Rough figures, taken from calculations and perturbed at random

formula & space group & case & functional & remark & result \\
\hline
HfO2 & Pca21 & vacant Hf site & approximate HSE06 & the host may rearrange around v_Hf(-1); v_Hf can rearrange into a lower defect & transition level for -1/-2 relative to the VBM 2.12 eV \\
wurtzite GaN & - & carbon at a gallium site paired with iron on the gallium site & approximate HSE06 & - & complex binding energy, C_Ga(+1) + Fe_Ga(-1) → C_Ga–Fe_Ga(0) 0.96 eV \\